Estimates from a network trained on simulations for real and hypothetical materials.

Formula; Space group; Case; Functional; Result
CaLa2ZnO5; I4/mcm; -; ML-r2SCAN, quasi-harmonic to first order; average linear CTE at 300 K (r2SCAN) 14.5 ppm/°C
P7H6N4O3; P21; -; ML-r2SCAN+rVV10; electron effective mass m* 5.4 mₑ
RbTi2(PO4)3; P2_13; -; ML-r2SCAN; r2SCAN electronic dielectric constant 3.43
ZrCoNiAl; F-43m; (110) surface; ML-LDA; γ_surf 2.18 J m-2